Machine-learning estimates, not calculations

When FeSn(0001) grown on HfS₃(001) is calculated with ML-r2SCAN+rVV10 (remark: this method failed a lab check: work of separation), the work of separation per unit area is 1.33 J m⁻².

When Nb₅Se₄(110) grown on Nb₃Ge(110) is calculated with ML-r2SCAN+rVV10, the work of separation per unit area is 2.59 J m⁻².

We ran ML-r2SCAN+rVV10 on LaZn(110) grown on WC(101̄1) and found that its work of separation per unit area is 3.11 J m⁻².

When AuSn(101̄1) grown on rhombohedral InSe(0001) is calculated with ML-r2SCAN+rVV10 (remark: this method failed a lab check: work of separation), the work of separation per unit area is 0.41 J m⁻².

We ran ML-r2SCAN+rVV10 on SrZn₂P₂(0001) grown on InS(010) and found that its work of separation per unit area is 0.73 J m⁻².

We ran ML-r2SCAN+rVV10 on Nb₃B₄(001) grown on Na₂S(110) (remark: this method failed a lab check: work of separation) and found that its work of separation per unit area is 1.12 J m⁻².

When Pm-3m LuMg(110) on Fm-3m KBr(110) is calculated with ML-r2SCAN+rVV10 (remark: this method failed a lab check: work of separation), the work of separation per unit area is 0.49 J m⁻².

When hexagonal MoTe₂(0001) grown on SrIn₂P₂(0001) is calculated with ML-r2SCAN+rVV10, the work of separation per unit area is 0.75 J m⁻².

When BaMoO₃(100) grown on NdGa₂(101̄2) is calculated with ML-r2SCAN+rVV10, the work of separation per unit area is 2.46 J m⁻².

When F-43m CuI(110) on Cmce LaOS(110) is calculated with ML-r2SCAN+rVV10, the work of separation per unit area is 0.65 J m⁻².

We ran ML-r2SCAN+rVV10 on CoGe(001) grown on BaB₂Se₆(001) (remark: this method failed a lab check: work of separation) and found that its work of separation per unit area is 1.24 J m⁻².

When TiRu(110) grown on Ru₂Si(100) is calculated with ML-r2SCAN+rVV10, the work of separation per unit area is 4.94 J m⁻².

We ran ML-r2SCAN+rVV10 on Re(0001) grown on SrSi₆N₈(010) (remark: this method failed a lab check: work of separation) and found that its work of separation per unit area is 2.89 J m⁻².

We ran ML-r2SCAN+rVV10 on AlN(112̄0) grown on Sr₂B₂O₅(101) and found that its work of separation per unit area is 1.22 J m⁻².

We ran ML-r2SCAN+rVV10 on AlB₂(101̄2) grown on Na(110) and found that its work of separation per unit area is 1.41 J m⁻².

When the Hf(0001)/SrMoO₃(110) interface is calculated with ML-r2SCAN+rVV10 (remark: this method has passed no lab check, and failed one on pairs that react), the interface separation energy is 3.41 J m⁻².

We ran ML-r2SCAN+rVV10 on LaCuO₂(011̄2) grown on KLaTe₂(011̄2) and found that its work of separation per unit area is 0.53 J m⁻².

When MgBe₂N₂(0001) grown on Sr₂Ge(100) is calculated with ML-r2SCAN+rVV10, the work of separation per unit area is 0.52 J m⁻².

We ran ML-r2SCAN+rVV10 on LaPb₃(110) grown on ZrTe₂(0001) and found that its work of separation per unit area is 0.84 J m⁻².

When Sn(100) on Al-ended Ti2AlC(0001) (211 MAX structure) is calculated with ML-r2SCAN+rVV10 (remark: this method has passed no lab check, and failed one on pairs that react), the interface separation energy is 1.51 J m⁻².

We ran ML-r2SCAN+rVV10 on TaSe₃(001) grown on Cu₃TaSe₄(110) (remark: this method failed a lab check: work of separation) and found that its work of separation per unit area is 0.46 J m⁻².

When hexagonal NbN(101̄0) grown on orthorhombic SrZrO₃(010) is calculated with ML-r2SCAN+rVV10 (remark: this method failed a lab check: work of separation), the work of separation per unit area is 1.83 J m⁻².

We ran ML-r2SCAN+rVV10 on P63/m Ba4Ta2O9(10-10) on P6322 SrTa4O11(10-12) and found that its work of separation per unit area is 1.36 J m⁻².

When the Fe(110)/RuO₂(101) interface is calculated with ML-r2SCAN+rVV10 (remark: this method has passed no lab check, and failed one on pairs that react), the interface separation energy is 3.77 J m⁻².